Calculated results with some random noise added

{"formula": "polar orthorhombic HfO2", "case": "nearest-neighbour configuration of Ti substituting for Hf and the C_O substitutional defect", "xc": "approximate HSE06", "energy released by the reaction C_O(-2) + Ti_Hf(0) → C_O–Ti_Hf(-2) [eV]": 0.8}
{"formula": "Hf0.5Zr0.5O2 in hafnia's polar orthorhombic form, with Hf and Zr in alternate (001) planes", "case": "W substituting for Hf adjacent to C occupying one O site", "xc": "approximate HSE06", "pair binding energy (C_O(-2) + W_Hf(+2) → C_O–W_Hf(0)) [eV]": 2.73}
{"formula": "zinc-blende GaAs", "sg": "F-43m", "case": "1NN complex of an empty As lattice site with B substituting for Ga", "xc": "approximate HSE06", "remark": "B_Ga–v_As can rearrange into a lower defect; v_As can rearrange into a lower defect", "energy lowering upon pairing, B_Ga(0) + v_As(+1) → B_Ga–v_As(+1) [eV]": 0.27}
{"formula": "4H-SiC", "case": "interstitial H next to interstitial H", "xc": "approximate HSE06", "equilibrium binding energy at the conduction band's bottom [eV]": -0.54}
{"formula": "diamond-cubic Ge", "sg": "Fd-3m", "case": "one S atom in place of a host Ge atom immediately neighbouring B occupying one Ge site", "xc": "approximate HSE06", "binding energy (positive if they attract) (Fermi level at mid-gap) [eV]": 0.26}
{"formula": "monoclinic Ga2O3", "case": "F on O's site next to Ti on Ga's site", "xc": "approximate HSE06", "association energy for F_O(+1) + Ti_Ga(+1) → F_O–Ti_Ga(+2) [eV]": -0.43}
{"formula": "2H-WS2", "case": "S monovacancy immediately neighbouring a single W vacancy", "xc": "approximate HSE06", "binding energy (attraction positive) for v_S(0) + v_W(-2) → v_S–v_W(-2) [eV]": 2.01}
{"formula": "β-Si3N4", "case": "Si occupying one N site adjacent to Ge substituting for Si", "xc": "approximate HSE06", "remark": "Ge_Si–Si_N can rearrange into a lower defect", "binding energy (positive if they attract) (Ge_Si(0) + Si_N(+2) + h⁺ → Ge_Si–Si_N(+3)) [eV]": 2.92}
{"formula": "diamond cubic Si", "sg": "Fd-3m", "case": "Ge on Si's site next to P on Si's site", "xc": "approximate HSE06", "binding energy for E_F pinned at mid-gap [eV]": 0.3}
{"formula": "zinc-blende InP", "sg": "F-43m", "case": "first-neighbour pair formed by substitutional P on the In site and P at a site normally held by In", "xc": "approximate HSE06", "complex binding energy for total charge +2 [eV]": 0.88}
{"formula": "m-ZrO2", "case": "nearest-neighbor pair of Ca substituting for Zr and Ca substituting for Zr", "xc": "approximate HSE06", "remark": "the host may rearrange around Ca_Zr–Ca_Zr(-1); the host may rearrange around Ca_Zr(0)", "binding energy associated with Ca_Zr(-1) + Ca_Zr(0) → Ca_Zr–Ca_Zr(-1) [eV]": 0.88}
{"formula": "bulk 2H-MoS2", "case": "nearest-neighbour pair of O substituting for S and Ti at a site normally held by Mo", "xc": "approximate HSE06", "binding energy when E_F lies at mid-gap [eV]": 0.54}